1. A15 W, dilute Bi solute: ML-DFT-r2SCAN solution energy E_sol (elemental solute reference) 3.85 eV
2. amorphous Ta2O5–Li2O (80 mol% Ta2O5, 20 mol% Li2O): ML-r2SCAN with HSE06's shift (remark: a learned potential made the glass; this method failed a lab check) estimated Tauc bandgap Eg 4.69 eV
3. La2Ni9Ge (Cmmm): ML-DFT-r2SCAN electrical resistivity at 300 K 34.9 μΩ·cm
4. a-SiO2/a-HfO2 interface with Gd–Ca oxide interlayer (cation ratio 75:25): ML-DFT-r2SCAN (remark: a learned potential made the glass; this method failed a lab check; the HfO2 is largely crystalline) threshold-voltage change (ΔVTH) -0.592 V
5. Sc5OS5 (C2/m): ML-DFT-r2SCAN estimated band gap 0.00 eV
6. Hf2CaO2N2 (R-3m): ML-DFT-r2SCAN high-frequency relative permittivity 5.56
7. CsTlSe2 (cesium thallium selenide) (C2/c), (001) surface plane: ML-r2SCAN+rVV10 VBM depth below vacuum 4.92 eV
8. NbZnNiAs2Pd (Pnma): ML-DFT-HSE06 estimated band gap 0.00 eV